Estimated by a model fitted to DFT

HfO2 [Pca21], interstitial Co atoms carrying total charge +2, polar orthorhombic
functional: ML-r2SCAN
migration barrier: 2.63 eV

zinc-blende CdTe [F-43m], Sb_Cd substitutional defect with the As_Te substitutional defect as its nearest neighbour
functional: ML-estimated HSE06
binding energy for As_Te(-1) + Sb_Cd(+1) → As_Te–Sb_Cd(0): 0.65 eV